Values estimated by a neural network for materials that may not exist (not simulated directly).

| Crystal | Functional | Remark | Result |
|---|---|---|---|
| amorphous arsenic-tellurium-selenium-sulfur (13 at.% As, 37 at.% Te, 12 at.% Se and 38 at.% S) | ML-HSE06 hybrid DFT | a learned potential made the glass | predicted E$_{gap}$ (excl. tail states) 1.7 eV |
| amorphous Sb32Te68 | ML-HSE06 hybrid DFT | a learned potential made the glass | predicted E$_{gap}$ (excl. tail states) 1.1 eV |
| amorphous Si93Y7 oxynitride with 9% N | ML-HSE06 hybrid DFT | a learned potential made the glass | predicted E$_{g}$ including tail states 5.1 eV |
| amorphous As28Ga8Ge6S58 | ML-HSE06 hybrid DFT | a learned potential made the glass | predicted E$_{gap}$ (excl. tail states) 2.5 eV |
| a-Al$_{11.8}$Si$_{12.1}$Ta$_{9.8}$O$_{66.3}$ | ML-r2SCAN meta-GGA | a learned potential made the glass | predicted E$_{g}$ including tail states 3.8 eV |
| a-Si$_{22.2}$Al$_{13.8}$Y$_{3.6}$O$_{40.5}$N$_{19.9}$ | ML-r2SCAN meta-GGA | a learned potential made the glass | predicted E$_{g}$ including tail states 3.5 eV |
| a-La$_{25.2}$Al$_{10.8}$Ga$_{4}$O$_{60}$ | ML-HSE06 hybrid DFT | a learned potential made the glass | predicted E$_{g}$ including tail states 5.0 eV |
| a-La$_{23.4}$Ge$_{11.5}$Ti$_{6.2}$O$_{36}$N$_{23}$ | ML-HSE06 hybrid DFT | a learned potential made the glass | predicted E$_{g}$ including tail states 3.5 eV |
| amorphous germanium-silicon-tellurium-selenium (14 at.% Ge, 19 at.% Si, 47 at.% Te and 20 at.% Se) | ML-HSE06 hybrid DFT | a learned potential made the glass | predicted E$_{gap}$ (excl. tail states) 1.7 eV |
| a-Si$_{22.1}$Y$_{10}$Sc$_{3.6}$O$_{64.4}$ | ML-r2SCAN meta-GGA | a learned potential made the glass | predicted E$_{g}$ including tail states 4.6 eV |
| amorphous germanium-tellurium-selenium-sulfur (5 at.% Ge, 6 at.% Te, 68 at.% Se and 21 at.% S) | ML-HSE06 hybrid DFT | a learned potential made the glass | predicted E$_{gap}$ (excl. tail states) 2.2 eV |
| a-Si$_{34.4}$Sr$_{2.6}$O$_{46}$N$_{17}$ | ML-r2SCAN meta-GGA | a learned potential made the glass | predicted E$_{g}$ including tail states 3.6 eV |
| amorphous As86Mg14 oxynitride with 20% N | ML-HSE06 hybrid DFT | a learned potential made the glass | predicted E$_{g}$ including tail states 3.5 eV |
| amorphous Si66Sc20Ti7Ta7 oxide | ML-HSE06 hybrid DFT | a learned potential made the glass | predicted E$_{g}$ including tail states 4.9 eV |
| amorphous silicon-antimony-tellurium-sulfur (29 at.% Si, 8 at.% Sb, 8 at.% Te and 55 at.% S) | ML-HSE06 hybrid DFT | a learned potential made the glass | predicted E$_{gap}$ (excl. tail states) 2.9 eV |
| amorphous Mg54Sc30Se16 oxide | ML-HSE06 hybrid DFT | a learned potential made the glass | predicted E$_{g}$ including tail states 4.7 eV |
| amorphous Ge33Ga8Si6Te53 | ML-r2SCAN+D3 | a learned potential made the glass | predicted E$_{gap}$ (excl. tail states) 1.1 eV |
| amorphous Sb17Si10Se73 | ML-r2SCAN+D3 | a learned potential made the glass | predicted E$_{gap}$ (excl. tail states) 1.4 eV |
| a-Si$_{17.9}$Al$_{16}$Sc$_{2.6}$O$_{63.6}$ | ML-HSE06 hybrid DFT | a learned potential made the glass | predicted E$_{g}$ including tail states 5.7 eV |
| amorphous S79Ta13La5Ti3 oxide | ML-HSE06 hybrid DFT | a learned potential made the glass | predicted E$_{g}$ including tail states 4.7 eV |
| amorphous Si94La6 oxynitride with 15% N | ML-r2SCAN meta-GGA | a learned potential made the glass | predicted E$_{g}$ including tail states 3.7 eV |
| a-Si$_{33.6}$Sc$_{3.7}$O$_{42.6}$N$_{20.1}$ | ML-r2SCAN meta-GGA | a learned potential made the glass | predicted E$_{g}$ including tail states 3.2 eV |
| a-Si$_{19.1}$Ta$_{8.2}$Sc$_{5.6}$O$_{67.1}$ | ML-r2SCAN meta-GGA | a learned potential made the glass | predicted E$_{g}$ including tail states 4.0 eV |
| amorphous germanium-arsenic-tellurium-selenium (12 at.% Ge, 4 at.% As, 68 at.% Te and 16 at.% Se) | ML-HSE06 hybrid DFT | a learned potential made the glass | predicted E$_{gap}$ (excl. tail states) 1.4 eV |
| a-Ge$_{29.1}$Mg$_{9.2}$O$_{49.9}$N$_{11.7}$ | ML-HSE06 hybrid DFT | a learned potential made the glass | predicted E$_{g}$ including tail states 3.7 eV |
| amorphous gallium-arsenic-antimony-selenium (12 at.% Ga, 13 at.% As, 29 at.% Sb and 46 at.% Se) | ML-r2SCAN+D3 | a learned potential made the glass | predicted E$_{gap}$ (excl. tail states) 1.4 eV |
| a-Sc$_{23.5}$Te$_{13.8}$O$_{62.8}$ | ML-r2SCAN meta-GGA | a learned potential made the glass | predicted E$_{g}$ including tail states 3.0 eV |
| a-Y$_{25.8}$Mg$_{11.4}$Sc$_{5.1}$O$_{57.7}$ | ML-r2SCAN meta-GGA | a learned potential made the glass | predicted E$_{g}$ including tail states 3.9 eV |
| amorphous As81Sc19 oxide | ML-r2SCAN meta-GGA | a learned potential made the glass | predicted E$_{g}$ including tail states 3.4 eV |
| a-Mg$_{19.8}$Ti$_{18.1}$Ga$_{2.4}$O$_{59.7}$ | ML-r2SCAN meta-GGA | a learned potential made the glass | predicted E$_{g}$ including tail states 3.2 eV |
| a-Al$_{18.8}$Si$_{11}$Sr$_{6.7}$Sc$_{2.7}$O$_{60.9}$ | ML-HSE06 hybrid DFT | a learned potential made the glass | predicted E$_{g}$ including tail states 5.4 eV |
| amorphous Si41Ga10Te22S27 | ML-r2SCAN+D3 | a learned potential made the glass | predicted E$_{gap}$ (excl. tail states) 1.7 eV |